radium calcium osmium oxide (RaCaOsO6) (P312) by ML-r²SCAN (remark: without LO-TO splitting) -> highest zone-center phonon 779 cm-1
MgTa2SiTe2O11 (P2_1/c) by ML-r²SCAN (remark: without LO-TO splitting) -> highest zone-center phonon 1018 cm-1